Q: What does ML-r2SCAN give for Ag and Ac on each other's sites in Ac2AgIn [P-3m1] (charge: 0)?
A: The site-exchange energy for two neighboring atoms is 1.79 eV.

Q: What does ML-r2SCAN give for Sr2GaSnN3 [Pnma]?
A: The estimated E_gap is 1.60 eV.